These calculated values have been blurred a little, so none is exact

When S on O's site next to a vacancy of O in monoclinic HfO2 [P21/c] is calculated with approximate HSE06 hybrid DFT (remark: S_O–v_O(+8) is lower with its parts further apart; S_O–v_O(+8) has rearranged away from the named sites; S_O–v_O(+8) may not be converged; the host may rearrange around S_O–v_O(+8); S_O(+8) may not be converged; a level of S_O–v_O may be missing), the binding energy (positive if they attract) (Fermi level at the host's own trapped hole's level) is -2.74 eV.